Estimated by a model fitted to DFT

crystal, method, remark, work of separation [J/m^2]
Pnnm CaCl2(110)/R-3m RbYS2(10-14), estimated r2SCAN+rVV10, -, 0.6
P-4m2 AlInAs2(001) [zincblende (100)]/P-4m2 InGaAs2(001) [zincblende (100)], estimated r2SCAN+rVV10, -, 1.1
Pm-3m Ca3PN(110)/P4_32_12 Y2Ge2O7(001), estimated r2SCAN+rVV10, -, 1.4
Pm-3m TiTc(100) on I41md NbAs(101), estimated r2SCAN+rVV10, -, 4.5
P6_3/mmc Ta4AlC3(0001)/Pm-3n V3Ge(100), estimated r2SCAN+rVV10, -, 4.5
Fd-3m ZrW2(110)/Fm-3m YB12(110), estimated r2SCAN+rVV10, -, 7
Ta(110)/FeB-type HfSi(210) interface, estimated r2SCAN+rVV10, "this method has passed no lab check, and failed one on pairs that react", 4
P2_1/c NdS2(010)/Cmme Pb2OClF(010), estimated r2SCAN+rVV10, -, 0.7
Cmcm V2B3(010) on I-42d AgGaSe2(101), estimated r2SCAN+rVV10, this method failed a lab check: work of separation, 2.1
P6/mmm ThIr5(11-21) on P4/mbm Nb3B2(110), estimated r2SCAN+rVV10, -, 5.3
Fm-3m Rb2S(111)/Cmc2_1 Si2N2O(110), estimated r2SCAN+rVV10, -, 1.2
Pm-3m PdCu3(100) on P41212 SiO2(001), estimated r2SCAN+rVV10, this method failed a lab check: work of separation, 1.7
P6_3/mmc Pt2Si3(10-10)/P4/mmm TiAl(001), estimated r2SCAN+rVV10, -, 4
P2_12_12 Pd7Se4(010)/Fm-3m Pb(100), estimated r2SCAN+rVV10, -, 1.7
Pnma LaScO3(111)/Pnnm CaCl2(110), estimated r2SCAN+rVV10, -, 0.9
R-3c GaF3(10-14) on Pnnm FeSe2(010), estimated r2SCAN+rVV10, -, 1